Calculated results with some random noise added

With approximate DFT-HSE06, we obtain for N_{i} migration in HZO (HfZrO4) (No. 7) (ordered ferroelectric, triply negative) a [1 0 0] migration barrier of 1.26 eV.
Calculations on As_{i} migration in germanium dioxide (GeO2) (No. 152) (α-quartz, triply positive) with approximate DFT-r2SCAN yield a [0 1 0] migration barrier of 1.08 eV.
With approximate DFT-r2SCAN, we obtain for Cu migration by the interstitial mechanism in Al2O3 (C2/m) (θ-phase, charge +1) a [0 1 0] migration barrier of 0.48 eV.
With approximate DFT-HSE06, we obtain for Cl migration by the vacancy mechanism in SnO (P4/nmm) (tetragonal, on O's site, paired with a vacancy of O, charge +1) a ΔEm for migration in the (0 0 1) plane of 1.1 eV.
With approximate DFT-r2SCAN, we obtain for interstitial vanadium diffusion in gallium antimonide (GaSb) (No. 216) (zinc-blende, doubly positive, unpaired electrons: 3) a migration barrier for 3D percolation of 1.64 eV.
Calculations on Ca migration by the vacancy mechanism in ZnTe (F-43m) (zinc-blende, on Zn's site, paired with a vacancy of Zn, charge -2) with approximate DFT-r2SCAN yield a migration barrier for 3D percolation of 2.05 eV.
Calculations on the F–vacancy pair moving on the O sublattice in zirconia (ZrO2) (No. 137) (tetragonal, triply positive) with approximate DFT-r2SCAN (remark: The guest and the vacancy have formal charges of one sign, so they may repel, and be kept together only by the definition) yield a ΔEm for migration in the (0 0 1) plane of 0.03 eV.
With approximate DFT-HSE06, we obtain for Be_{i} migration in InGaAs2 (indium gallium arsenide) (No. 115) (ordered zinc-blende, doubly positive) a ΔEm for migration in the (0 0 1) plane of 0.97 eV.
Calculations on Zr migration by the interstitial mechanism in InGaZnO4 (P2/m) (ordered crystalline, charge +4) with approximate DFT-r2SCAN (remark: In r2SCAN a form with the displaced host atom further from the guest, or the host further rearranged, lies up to 0.9 eV below the lowest compact form) yield a [0 1 0] migration barrier of 1.31 eV.
Calculations on Mn_{i} migration in tin dioxide (SnO2) (No. 136) (rutile, triply positive, unpaired electrons: 4) with approximate DFT-r2SCAN yield a [0 0 1] migration barrier of 0.48 eV.
With approximate DFT-r2SCAN, we obtain for the Al–vacancy pair moving on the Ti sublattice in titanium nitride (TiN) (No. 225) (rock-salt) (remark: The lowest form has the vacancy as far from the guest as the definition allows, so they may repel, and be kept together only by the definition) a migration barrier for 3D percolation of 4.04 eV.
With approximate DFT-HSE06, we obtain for the In–vacancy pair moving on the Be sublattice in beryllium oxide (BeO) (No. 186) (wurtzite, singly negative) a ΔEm for migration in the (0 0 1) plane of 2 eV.
With approximate DFT-HSE06, we obtain for Be_{i} migration in yttrium fluoride (YF3) (No. 62) (orthorhombic, doubly positive) a [0 1 0] migration barrier of 0.84 eV.
With approximate DFT-r2SCAN, we obtain for W_{i} migration in hafnium silicate (HfSiO4) (No. 141) (zircon-type, net charge +6) a [0 0 1] migration barrier of 1.64 eV.
With approximate DFT-r2SCAN, we obtain for Cl migration by the interstitial mechanism in CaF2 (Fm-3m) (fluorite-type, charge +1) a migration barrier for 3D percolation of 0.88 eV.
Calculations on Zn migration by the interstitial mechanism in YOF (R-3m) (rhombohedral, charge +2) with approximate DFT-r2SCAN yield a ΔEm for migration in the (0 0 1) plane of 2.47 eV.
With approximate DFT-r2SCAN, we obtain for Al_{i} migration in molybdenum disulfide (MoS2) (No. 194) (bulk 2H, singly positive) a ΔEm for migration in the (0 0 1) plane of 1.71 eV.
With approximate DFT-r2SCAN, we obtain for H_{i} migration in zirconium silicate (ZrSiO4) (No. 141) (zircon-type, singly negative) a migration barrier for 3D percolation of 0.05 eV.
With approximate DFT-r2SCAN, we obtain for Sn migration by the interstitial mechanism in ZnO (P63mc) (wurtzite, charge +4) (remark: r2SCAN's barrier changed by +0.32 eV from the smaller supercell to the larger, so it may not be converged in the cell's size; In r2SCAN another form that isn't compact lies up to 0.3 eV below the one that the barrier counts from) a ΔEm for migration in the (0 0 1) plane of 1.58 eV.
With approximate DFT-r2SCAN, we obtain for H migration by the interstitial mechanism in Y2O3 (Ia-3) (bixbyite, charge +1) a migration barrier for 3D percolation of 0.62 eV.
With approximate DFT-HSE06, we obtain for Ag_{i} migration in strontium titanate (SrTiO3) (No. 140) (tetragonal, singly positive) a migration barrier for 3D percolation of 1 eV.
Calculations on Cu_{i} migration in magnesium oxide (MgO) (No. 225) (rock-salt, singly positive) with approximate DFT-r2SCAN yield a migration barrier for 3D percolation of 0.07 eV.
Calculations on the Mn–vacancy pair moving on the Ag sublattice in silver (Ag) (No. 225) (fcc) with approximate DFT-r2SCAN yield a migration barrier for 3D percolation of 0.87 eV.
Calculations on Mn_{i} migration in lithium tantalate (LiTaO3) (No. 161) (rhombohedral, triply positive, unpaired electrons: 4) with approximate DFT-r2SCAN yield a ΔEm for migration in the (0 0 1) plane of 1.28 eV.